{"compound": "YIr on AlAs(001)", "method": "ML-r²SCAN", "interfacial energy [J/m²]": 0.0}
{"compound": "Na2B4O7 (disodium tetraborate)", "space_group": "P-1, No. 2", "method": "ML-r2SCAN and HSE06", "electronic part of the relative permittivity (εel)": 2.3}